Estimates from a network trained on simulations for known or invented materials (not first-principles results)

Formula & Symmetry & Theory & Cohesive energy with SOC [eV per atom] \\
\hline
Fr3Pb4F12 & Im-3 & ML-DFT (r2SCAN) & 3.50 \\
ordered LaAu₂In₁.₅Al₀.₅ & #115 & ML-DFT (r2SCAN) & 3.96 \\
KZrSe₂ (potassium zirconium selenide) & #160 & ML-r²SCAN+rVV10 & 4.54 \\
Y₄AuC₂S & #187 & ML-r²SCAN+rVV10 & 5.97 \\
Ba₄Bi₆Se₁₃ (barium bismuth selenide) & #11 & ML-r²SCAN+rVV10 & 3.47 \\
Ag₃TlF₆ (silver thallium fluoride) & #148 & ML-DFT (r2SCAN) & 2.99 \\
Hf3Al19Fe9Cu & R-3m & ML-DFT (r2SCAN) & 4.40 \\
Y-Ni-Al compound YNi₂Al₂ & #129 & ML-DFT (r2SCAN) & 4.69 \\